Surrogate-model predictions

monoclinic HfO$_2$ (P2$_1$/c, no. 14), F$_\text{O}$-Be$_\text{Hf}$ associate by surrogate hybrid DFT (HSE06) (remark: shallow levels aren't counted) -> charge-state transition level (+2/+1) referenced to the VBM 0.44 eV
4H-SiC (P63mc), In on C's site next to Sc on Si's site by ML-hybrid DFT (HSE06) (remark: shallow levels aren't counted) -> charge-state transition level (0/-1) under the CBM 1.47 eV